Output of a DFT surrogate for real and hypothetical materials (not calculations)

Q: What does ML-r²SCAN with HSE06 band edges give for the TiZn3/Ge (110) interface (remark: this method failed a lab check)?
A: The electron barrier is 0.5 eV.